formula; symmetry; theory; resistivity times mean free path along best axis [×10⁻¹⁶ Ω m²]
Cu4GaNi3Sr2; P4/nmm; ML-r²SCAN; 13
MgRh2Sn; P4/mmm; ML-r²SCAN; 15
MgAl2Sn2; I4/mmm; ML-r²SCAN; 12
Cu3GaZn9; P1; ML-r²SCAN; 11
BiHf2Os; P4/mmm; ML-r²SCAN; 11
Pd3RhTe6; R3; ML-r²SCAN; 20
CaRhTlN; P4/nmm; ML-r²SCAN; 10
Mg2SeY3; Immm; ML-r2SCAN+rVV10; 21
MgS8Ti4; C2/m; ML-r²SCAN; 18
Y2NbGa8; P4/mmm; ML-r²SCAN; 14
Al2CoNi; Cmmm; ML-r²SCAN; 10
Pb2Pd2Sr; C2/m; ML-r²SCAN; 14
Ti2IrSi2; C2/m; ML-r²SCAN; 17
Ga2Ni8P; C2/m; ML-r²SCAN; 10
PtNi5Si2; Immm; ML-r²SCAN; 13
ordered Sr1.5Ba0.5Sb; Immm; ML-r2SCAN+rVV10; 69
CuZn4; I4/m; ML-r²SCAN; 8
CoPdPt2; R-3m; ML-r²SCAN; 5.1
AlCu8Sn2; Immm; ML-r²SCAN; 10
MgNiZn2; P4/mmm; ML-r²SCAN; 8
Sr2NiGa; R3m; ML-r²SCAN; 14
NbSnZr; I4/mmm; ML-r²SCAN; 16
CaIn3Sb; C2/m; ML-r²SCAN; 16
BaNi2PSb; I4mm; ML-r²SCAN; 10